Approximate values: calculated results with some random noise added.

We report the approximate HSE06 hybrid DFT binding energy of the complex (energy cost of separating the pair) for neutral defects for N on the O site complexed with Sr on the Hf site in monoclinic ordered Hf0.5Zr0.5O2 (Pc, modeled as an ordered alloy) as 2.40 eV.
Evaluating the 3D migration energy barrier E_m for diffusion of interstitial C in cubic silver (Fm-3m, fcc) with approximate r2SCAN meta-GGA gives about 0.98 eV.
Note that the approximate HSE06 hybrid DFT binding energy of the complex (energy cost of separating the pair) for neutral defects for Mg on Ga's site next to a vacancy of Ga in beta-Ga2O3 (C2/m) (remark: Mg_Ga–v_Ga(0) can rearrange into a lower defect; Mg_Ga–v_Ga can rearrange into a lower defect; v_Ga can rearrange into a lower defect) is about 0.98 eV.
Here the valence band offset E_v(bottom layer) − E_v(top layer) for a SiH/MoSi2N4 van der Waals heterostructure (remark: this method failed a lab check: barrier for holes) is given by approximate r2SCAN+rVV10 with HSE06 band edges as 0.03 eV.
Checked the approximate r2SCAN (Ansatz, on a learned potential's structure, coarse mesh, spin orbit: True) segregation energy per point defect for the second structural variant of the Σ9(114) boundary in tungsten with one chlorine atom occupying interstice 2 and another replacing the host atom at the loosely packed site and got -3.5 eV.
Within approximate r2SCAN meta-GGA, the maximum saddle-point energy of jumps in which the solute moves for V_In-mediated Mg_In diffusion in cubic indium phosphide (F-43m, zinc-blende, q=-4) (remark: The guest and the vacancy have formal charges of one sign, so they may repel, and be kept together only by the definition; In r2SCAN a form with the empty site further from the guest, or the host further rearranged, lies up to 0.2 eV below the lowest compact form) comes to about 1.31 eV.
In the case of In migration by the vacancy mechanism in Al2O3 (C2/m, θ-phase, on Al's site, paired with a vacancy of Al, charge -3), the migration barrier along [0 1 0] from approximate HSE06 hybrid DFT is about 2.43 eV.
Turning to the Al0.625Ga0.375As0.25P0.75/GaP heterojunction, strained to GaP (110), the approximate HSE06 with spin–orbit coupling valence band offset E_v(first layer) − E_v(second layer) amounts to about -0.17 eV.
Approximate r2SCAN+rVV10 work per unit area to separate the interface into two free surfaces for cubic CdTe(110) on a tetragonal ZrO2(100) substrate: about 0.25 J m-2.
